- Ru3Sn3Ni5Mg2Ho2 [No. 62]: ML-DFT-r2SCAN (remark: 4f moments left out) J_s 0.01 T
- SnNbTi10 [No. 225]: ML-DFT-r2SCAN reflectivity for light of wavelength 650 nm 55 %
- CoNaO [No. 139]: ML-DFT-r2SCAN hole Fröhlich parameter α_h 3
- Sr2Li2CaAgIr3F18 [P-1]: ML-r2SCAN shifted to the HSE06 gap+SOC birefringence (λ = 589 nm) 0.06
- K2AsO4 [No. 14]: ML-r2SCAN shifted to the HSE06 gap birefringence in the long-wavelength limit 0.05
- Ti2CaSrN4 [No. 99]: ML-r2SCAN shifted to the HSE06 gap birefringence in the long-wavelength limit 0.07
- IrCu3Sc4 [No. 47]: ML-DFT-r2SCAN (remark: probably metallic, and in good metals electrons carry most of the heat) κ_L,min 0.9 W/(m K)
- GaZn [No. 8]: ML-DFT-r2SCAN minimum unscreened ħω_p over polarizations 7.2 eV
- Zn30GdLiSe8S24 [No. 2]: ML-r2SCAN+rVV10 J_s 0.08 T
- V6AgSb [Pm-3]: ML-DFT-r2SCAN elastic stiffness C12 62 GPa
- Sc2Ti3SiAu3 [No. 14]: ML-DFT-r2SCAN magnetic moment 0.00 Bohr magnetons per atom
- NiCu2Hf3La3 [No. 13]: ML-DFT-r2SCAN volume-normalized absorption cross section of a small nanosphere in water (400–700 nm) 16 μm²/μm³
- Zn8Au3La3 [No. 12]: ML-DFT-r2SCAN T_Debye 210 K
- C8H4F4N2O4 [No. 15]: ML-r2SCAN+SOC energy separation of the spin-split conduction bands 0 meV
- C5H4CaN2O5 [P21]: ML-r2SCAN+rVV10 and r2SCAN maximum e_31,f 0.18 C m⁻²
- Ca3Ni8Pd [P-1]: ML-DFT-r2SCAN spin polarization at the Fermi level -46 %